Estimates, from a fitted model

For each compound: ML-estimated highest phonon frequency [meV]; ML-estimated thermal conductivity [W m⁻¹ K⁻¹]; ML-estimated energy of formation [eV/atom]; ML-estimated characteristic Debye temperature [kelvin]
CoTeHO$_{5}$: 210 3.9 -1.2 430
Rb$_{2}$TlI$_{5}$: 17 0.34 -1.0 94.3
BaAl$_{0.3}$Ga$_{0.7}$GeH: 140 2.4 -0.54 309
Hf$_{3}$O (space group P6$_{3}$22): 53 7.0 -1.5 262
K3NbB2S7: 110 1.1 -1.1 230
Ba$_{2}$FeO$_{6}$V: 100 2.8 -2.7 383
Gd$_{2}$AgO$_{4}$: 67 11 -2.8 333
Ca$_{3}$V$_{2}$O$_{6}$: 79 4.4 -3.0 524
Cs$_{3}$Ba$_{3}$MnF$_{13}$: 64 1.0 -3.5 205
VSn3O5F: 99 2.2 -2.0 266
ZnGa2: 23 73 -0.06 292
F$_{2}$ (space group P6$_{3}$/mmc): 140 2.5 -0.22 156
As$_2$Ni$_2$Tm: 36 17 -0.8 304
Rb$_{4}$Sb$_{24}$: 22 3.4 -0.14 143
Tb$_{0.03}$Bi$_{0.97}$PO$_{4}$: 130 2.0 -2.1 335
CuTe$_{2}$Zr: 27 1.8 -0.73 204
KAg(SN)$_{2}$: 150 1.0 -0.05 192
Al22Re: 46 38 -0.10 472
Sr$_{2}$Cu(BrS)$_{2}$: 40 1.3 -1.8 218
Nb$_{0.53}$Ta$_{0.47}$S$_{2}$: 50 11 -1.2 270
Cs$_{2}$IrBr$_{6}$: 28 0.58 -1.2 106
Li$_{5}$Nb$_{4}$: 52 26 0.10 285
InCu6Se8: 29 3.5 -0.26 220
KSb$_{2}$Au: 24 1.1 -0.31 151
MgTaS3: 52 2.3 -1.4 277
KTiNO: 110 5.0 -2.0 425
EuZn$_{1.4}$Cu$_{0.6}$P$_{2}$: 37 2.8 -0.9 322
RhGa$_{6}$: 34 19 -0.32 301
CaNd$_{2}$In$_{2}$O$_{7}$: 80 2.2 -2.9 433
YGa$_{3}$B$_{4}$S$_{12}$: 110 1.9 -0.9 319
Ag$_{3}$TbSb$_{2}$: 20 11 -0.42 195
Ca(SiSb$_{3}$)$_{4}$: 41 3.9 -0.14 227